Predictions of a model fitted to DFT for materials that may not exist (not calculations):

ML-r2SCAN meta-GGA run on tetragonal Pt12Si in I4/mmm finished: absorption of a small sphere in water (400 to 700 nm) = 13.7 μm²/μm³